Surrogate-model predictions

Within estimated r2SCAN+rVV10, matlockite-type BaHCl(001) deposited on hexagonal BeO(101̄0) is found to have an ideal work of separation (W_sep) of 0.8 J/m^2.

monoclinic Y₂Si₂O₇(110) deposited on hexagonal BN(0001) was studied in estimated r2SCAN+rVV10, where its ideal work of separation (W_sep) equals 0.3 J/m^2.

trigonal IrGe₄(101̄0) deposited on trigonal CaI₂(0001) was studied in estimated r2SCAN+rVV10 (remark: this method failed a lab check: work of separation), where its ideal work of separation (W_sep) equals 0.3 J/m^2.

Within estimated r2SCAN+rVV10, ε-Ni₃N(0001) deposited on cubic Ca(111) is found to have an ideal work of separation (W_sep) of 3.2 J/m^2.

B2 HoHg(111) deposited on rutile-type RuO₂(100) was studied in estimated r2SCAN+rVV10, where its ideal work of separation (W_sep) equals 4.9 J/m^2.

Within estimated r2SCAN+rVV10, cubic SrTiO₃(100) deposited on B3 BeTe(110) is found to have an ideal work of separation (W_sep) of 0.5 J/m^2.

trigonal TiTe₂(0001) deposited on enargite-type Cu₃PSe₄(010) was studied in estimated r2SCAN+rVV10 (remark: this method failed a lab check: work of separation), where its ideal work of separation (W_sep) equals 0.3 J/m^2.

Within estimated r2SCAN+rVV10, the Hf(0001)–ZrN(110) interface (remark: this method has passed no lab check, and failed one on pairs that react) is found to have a separation work of 3.6 J/m^2.

trigonal Mg₃Sb₂(101̄1) deposited on orthorhombic PbO(100) was studied in estimated r2SCAN+rVV10, where its ideal work of separation (W_sep) equals 0.4 J/m^2.

tetragonal Rb₂HgO₂(101) deposited on trigonal ThCu₂P₂(101̄1) was studied in estimated r2SCAN+rVV10, where its ideal work of separation (W_sep) equals 1.5 J/m^2.

R32 Ni3S2(01-12) on Pm-3m LaMg(100) was studied in estimated r2SCAN+rVV10, where its ideal work of separation (W_sep) equals 3.4 J/m^2.

tetragonal Sn(100) deposited on tetragonal YPO₄(110) was studied in estimated r2SCAN+rVV10 (remark: this method failed a lab check: work of separation), where its ideal work of separation (W_sep) equals 0.4 J/m^2.

cubic LaSn₃(110) deposited on tetragonal ThOSe(001) was studied in estimated r2SCAN+rVV10 (remark: this method failed a lab check: work of separation), where its ideal work of separation (W_sep) equals 0.8 J/m^2.

P4/mmm TaRu(101) on Fm-3m Th(111) was studied in estimated r2SCAN+rVV10, where its ideal work of separation (W_sep) equals 3.4 J/m^2.

ζ-Fe2N-type W₂C(101) deposited on NaCl-type InTe(110) was studied in estimated r2SCAN+rVV10, where its ideal work of separation (W_sep) equals 2.3 J/m^2.

full-Heusler Co₂FeAl(111) deposited on cubic ThO₂(111) was studied in estimated r2SCAN+rVV10 (remark: this method failed a lab check: work of separation), where its ideal work of separation (W_sep) equals 2.2 J/m^2.

the Zn(0001)–BaWO₄(101) interface was studied in estimated r2SCAN+rVV10 (remark: this method failed a lab check: a work of adhesion's change between two substrates), where its separation work equals 0.4 J/m^2.

Within estimated r2SCAN+rVV10, tetragonal NbAs(001) deposited on cubic BP(110) (remark: this method failed a lab check: work of separation) is found to have an ideal work of separation (W_sep) of 3.5 J/m^2.

Within estimated r2SCAN+rVV10, Pnnm PtGe2(010) on R-3m PtCoO2(01-12) is found to have an ideal work of separation (W_sep) of 1.9 J/m^2.

B2 HoHg(100) deposited on inverse perovskite K₃AuO(100) was studied in estimated r2SCAN+rVV10 (remark: this method failed a lab check: work of separation), where its ideal work of separation (W_sep) equals 1.3 J/m^2.

Within estimated r2SCAN+rVV10, Pnma PdSi(101) on Fm-3m Al(100) is found to have an ideal work of separation (W_sep) of 2.4 J/m^2.

Within estimated r2SCAN+rVV10, orthorhombic NiSi(001) deposited on CsCl-type HoMg(100) is found to have an ideal work of separation (W_sep) of 3.3 J/m^2.

P21/c TaON(11-1) on P-4m2 HgCdTe2(001) [zincblende (100)] was studied in estimated r2SCAN+rVV10, where its ideal work of separation (W_sep) equals 0.4 J/m^2.

tetragonal Pd₄S(001) deposited on cementite-type Cr₃C(011) was studied in estimated r2SCAN+rVV10, where its ideal work of separation (W_sep) equals 4.4 J/m^2.